ML-r²SCAN predicts that Cs7KTh8Sb16Au16 (Cmmm) has a real relative permittivity (n² − k²) at 633 nm of 10.4.
ML-r²SCAN predicts that Al2Au4YZn (R-3m) has a real relative permittivity (n² − k²) at 633 nm of -11.1.
ML-r²SCAN gives Co3P4PdTh2 (P-4m2) a real relative permittivity (n² − k²) at 633 nm of 6.6.
ML-r²SCAN predicts that Ir2La4Rh (P321) has a real relative permittivity (n² − k²) at 633 nm of 5.3.
ML-r2SCAN+U gives ordered BaNb0.75Ta0.25O3 (Im-3m) a real relative permittivity (n² − k²) at 633 nm of -0.7.
ML-r²SCAN gives CrGa3IrV6 (R3) a real relative permittivity (n² − k²) at 633 nm of 4.8.
ML-r²SCAN gives CoGe (P213) a real relative permittivity (n² − k²) at 633 nm of 9.2.
ML-r²SCAN gives Ag3Cu (C2/m) a real relative permittivity (n² − k²) at 633 nm of -13.5.